Crystal, Symmetry, Theory, Plasma frequency [eV]
Ti6ZnAl5, "I4/mmm, tetragonal", ML-DFT-r2SCAN, 3.7